Read every value below as a machine-learned estimate of what the stated method would give, not as a calculation or measurement. Some random noise has been added.

As for W-terminated WC(0001) covered first with hydrogen impurities at 1.0e15 cm⁻² and then with Sr(111) (remark: this method has passed no lab check, and failed one on pairs that react), the interfacial work of separation (both surfaces relaxed, impurity retained by the one that binds it more strongly) with estimated r²SCAN+rVV10 comes out at 1.73 J m-2.
The estimated HSE06 hybrid DFT association energy for neutral pair from neutral constituents (energy released on pairing) for interstitial B next to interstitial B (Bᵢ–Bᵢ) in HfO₂ (Pca2₁, #29) is -0.4 eV.
In the case of the Ti(0001)-on-HfC(001) interface carrying 9.3e14 atoms/cm² of sulfur (remark: not checked against measurements), the work of adhesion (energy per area to part the interface into relaxed surfaces, leaving the impurity where the energy is lower) from estimated r2SCAN meta-GGA is about 0.6 J m-2.
We report the estimated HSE06 hybrid DFT defect-pair binding energy for the cobalt adatom and oxygen on the Se sublattice in adjacent positions in the single-layer MoSe2 lattice (remark: all defects neutral) as 0.9 eV.
Note that the estimated r2SCAN meta-GGA work of separation (relaxed separated slabs minus the joined interface, per unit area, with the impurity on its preferred side) for an interface holding 11.4 atoms of nitrogen per square nanometre between Bi(0001) and Ta2Si(101) (remark: not checked against measurements) is about 0.13 J m-2.
At the estimated r2SCAN meta-GGA level, the interfacial segregation energy (energy at the preferred interface site, taking the semiconductor interior as zero) for Y (hcp) on Si(111) with one nitrogen atom in place of a host Si atom at the interface (remark: an idealized interface) is -1.73 eV.
Property: segregation energy (best interface site versus semiconductor bulk, negative values favour pile-up); system: a-HfTiO4 on Si(001) with the Co_i defect at the interface (remark: an idealized interface; a learned potential made the glass); estimated r2SCAN meta-GGA value: -0.2 eV.
Going by estimated r2SCAN meta-GGA, the bulk-to-interface transfer energy (dopant energy at the best interface site minus that in the semiconductor) for the In_Si substitutional defect placed at the CuAl (relaxed from COD 9017528)-on-Si(111) interface (remark: an idealized interface) should be about -1.1 eV.
Using estimated r²SCAN+rVV10, we find that the work of adhesion (energy per area to part the interface into relaxed surfaces, leaving the impurity where the energy is lower) for an overlayer of Ag(111) on YB6(111) with 9.2 hydrogen atoms per square nanometre at the buried interface (remark: this method has passed no lab check, and failed one on pairs that react) is 0.9 J m-2.
At the estimated HSE06 hybrid DFT level, the pairing energy (neutral defects, > 0 is attractive) for a Mo–Ta defect pair (MoSi–TaSi) in Si is 3.1 eV.
We consider interstitial Sc paired with a Cr dopant on a La site (Sc_i–Cr_La) in A-lanthanum(III) oxide, for which the estimated HSE06 hybrid DFT binding energy Eb for neutral pair from neutral constituents (positive if bound) is 2.48 eV.
For a pair made of an Ag atom occupying a Si lattice site and a vanadium atom occupying a Ge lattice site in zinc-blende SiGe (ordered mixed crystal), the binding energy for neutral pair from neutral constituents (positive = bound) at the estimated HSE06 hybrid DFT level of theory is 1.23 eV.
Method: estimated r2SCAN meta-GGA; property: dopant segregation energy; structure: the Y3Ge5/Si(111) heterointerface hosting selenium substituting for Si (remark: an idealized interface); value: -1.5 eV.
The estimated r2SCAN meta-GGA functional places the segregation energy (final minus initial energy as the dopant leaves the semiconductor interior for the best interface site) for interstitial manganese at the interface between Ru (hcp) and SiGe(001) (remark: an idealized interface) at -2.6 eV.
We consider the Zr-H pair (Zr_{In}–Hᵢ) in CuAu-type InGaAs₂ (modeled as an ordered alloy), for which the estimated HSE06 hybrid DFT association energy for neutral defects (energy released on pairing) is 1.00 eV.
